Properties predicted by machine learning for materials that may not exist

When AgTa₂O₆ [C2/m, no. 12] is calculated with ML-hybrid DFT (HSE06), the ε∞ is 5.83.